A fitted model's guesses:

With ML-r2SCAN, we obtain for Al1 Cd1 Cr1 O4(011) (#62) an IP of 4.9 eV.